Estimated by a model fitted to DFT

C (Fd-3m), interstitial Cu atom directly beside a single Mo atom replacing C by ML-HSE06 (remark: shallow levels aren't counted) -> charge transition level (+2/+1) below the conduction band minimum 3.98 eV
InGaAs2, interstitially diffusing Cr in the 0 charge state, ordered zinc-blende by ML-predicted r2SCAN -> energy barrier for diffusion (excluding formation) 0.43 eV
BN (P63/mmc), interstitially diffusing Ba carrying total charge +2, hexagonal by surrogate r2SCAN -> diffusion barrier 0.74 eV
α-quartz SiO2, P substituting for O immediately neighbouring a single F atom replacing O by surrogate HSE06 (remark: shallow levels aren't counted) -> charge transition level (0/-2) below the conduction band minimum 1.08 eV